These calculated values have been blurred a little, so none is exact.

Approximate HSE puts the pair binding energy (positive if bound) for EF = Ev + Eg/2 for the C-Ca pair (CO–CaHf) in monoclinic HfO2 at 2.58 eV.
The GB segregation energy E_seg per defect that approximate r²SCAN assigns to the Σ3(112) GB in Cu with a vacancy at its large-volume site, in a 2× supercell is -0.2 eV.
Approximate r²SCAN lowest energy found at a separation of 4.52 Å relative to the nearest-neighbor pair (charge state +1) for the F-Zr pair (FO–ZrHf) in monoclinic HfO2: about 0.10 eV.
Evaluating the conduction band offset ΔEc (positive if lower in HfNBr) for MgAl2S4 on HfNBr with approximate r2SCAN+rVV10 with HSE06 band edges gives 1.0 eV.
Result for Ta on Hf's site next to interstitial H in HfO2 (Pca21), approximate HSE level, pair binding energy (positive if bound) for neutral defects: 2.50 eV.
Approximate HSE predicts the pair binding energy (positive if bound) for neutral defects for the B-Cr pair (B(Si)–Cr(i)) in diamond cubic Si to be about 1.86 eV.
The short answer is that the approximate HSE pair binding energy (positive if bound) for neutral defects for the Mg-Ti pair (MgAl–TiAl) in alpha-Al2O3 is about 4.13 eV.
For the valence band offset ΔEv (positive if lower in CaFI) for the 2D heterostructure CaFI/WSe2 (remark: this method failed a lab check: barrier for holes), the approximate r2SCAN+rVV10 with HSE06 band edges value is 1.83 eV.
Approximate r2SCAN (VASP, relaxed) change in electron Schottky barrier height for Sn for Si in the film (site 1, with 6 Ti and 2 Si as neighbours) at a contact of amorphous Ti0.50Si0.50 on Si, sample 11: -0.1 eV.
The approximate PBE0 functional places the (+1/+2) thermodynamic transition level above the valence band edge for the Zr-O pair (Zr(Si)–O(i)) in α-quartz SiO2 at 1.21 eV.
Density functional theory with approximate HSE puts the pair binding energy (positive if bound) for neutral defects for Al on C's site next to interstitial C in C (Fd-3m) at about 3.30 eV.
